Estimates, from a fitted model

Columns: ML-estimated resistivity [μΩ cm]; ML-estimated Debye temperature [K]
TbCoSn2, 62, 255
FeAs0.8228Sb0.1452, 564, 400
Ho2TaSi4Ru3, 80, 357
CrTaSe4, 298, 210
Ga3Sb2, 54, 248
GaSc2, 123, 360
CeAs2, 257, 275
V3Ge0.5Ni0.5 [No. 223], 104, 478
Ti4Cd2O, 102, 340
Nd0.4Ce0.6, 116, 142
Eu2IrRh3, 69, 216
NiMgGe3, 27.5, 310
PdAlSr, 31.7, 241
InMo, 39.1, 325
Co2Y3C6, 99, 495
Hf4CrSi3, 81, 363
Ni12Te13Pd4, 58, 232
Nb4.952Si2.6496Ge0.2304Al0.168, 66, 480
As3CuSn2, 78, 251
SnAgNd, 74, 256
Co12Gd2As7, 201, 358
MgInBi2, 45.4, 119
HoCr6Ge2Au4, 184, 280
Sr3W4, 61, 183
Ir2DyB2C, 60, 331
SrNiAu3 [No. 107], 26.6, 181
Ta3Ge2Se2, 200, 255
Y3GaC3, 73, 406
NiScC2, 58, 654
Pd2LuAl, 23.9, 236
Pt(MgGe)2, 55, 323
CuBe2, 7.4, 701